crystal & theory & remark & formation energy per atom (ΔE$_{f}$) [eV atom⁻¹] \\
\hline
amorphous 78.6Ga$_{2}$O$_{3}$·21.4MgO & ML-r2SCAN & a learned potential made the glass & -2.3 \\